Surrogate-model predictions

Ce(001) on TiSi2(111) (C49 structure)
functional: surrogate r2SCAN+rVV10
remark: this method has passed no lab check, and failed one on pairs that react
work of separation: 3.01 J/m²

Fd-3m HfMo2(110) on Cmcm YSi(001)
functional: surrogate r2SCAN+rVV10
work of separation: 3.02 J/m²

tetragonal Mn2Au(001) covered by cubic Mo3Ga(100)
functional: surrogate r2SCAN+rVV10
work of separation: 3.85 J/m²

rhombohedral MgPdF6(01-12) covered by triclinic Ca2V2O7(100)
functional: surrogate r2SCAN+rVV10
work of separation: 0.65 J/m²

trigonal PtSe2(0001) covered by ZrSi2-type HfGe2(001)
functional: surrogate r2SCAN+rVV10
work of separation: 0.77 J/m²

rhombohedral IrF3(10-14) covered by tetragonal ZrSiS(001)
functional: surrogate r2SCAN+rVV10
remark: this method failed a lab check: work of separation
work of separation: 1.53 J/m²

MgCO3(10−14)–W(110) interface
functional: surrogate r2SCAN+rVV10
remark: this method failed a lab check: a work of adhesion's change between two substrates
work of separation: 0.79 J/m²

hexagonal Co(0001) covered by fcc Ni(110)
functional: surrogate r2SCAN+rVV10
work of separation: 3.9 J/m²

F-43m AlSb(111)A on F-43m InAs(111)A
functional: surrogate r2SCAN+rVV10
work of separation: 1.54 J/m²

α-Mg3Sb2(10-11) covered by rhombohedral RbSmS2(10-14)
functional: surrogate r2SCAN+rVV10
work of separation: 0.73 J/m²

Im-3m Li(100) on Pm-3m LuPd(100)
functional: surrogate r2SCAN+rVV10
work of separation: 2.2 J/m²

tetragonal Sr4P2O(101) covered by cubic LaNi2(111)
functional: surrogate r2SCAN+rVV10
remark: this method failed a lab check: work of separation
work of separation: 1.28 J/m²

trigonal Ge2As2Te5(0001) covered by hexagonal MoS2(0001)
functional: surrogate r2SCAN+rVV10
work of separation: 0.31 J/m²

orthorhombic CaNb2O4(010) covered by monoclinic HfSe3(10-1)
functional: surrogate r2SCAN+rVV10
work of separation: 1.25 J/m²

Pnma SrSnO3(001) on Pnma LaScO3(001)
functional: surrogate r2SCAN+rVV10
work of separation: 3.1 J/m²

ZrC(001)–CoAl(110) interface
functional: surrogate r2SCAN+rVV10
remark: this method has passed no lab check, and failed one on pairs that react
work of separation: 2.58 J/m²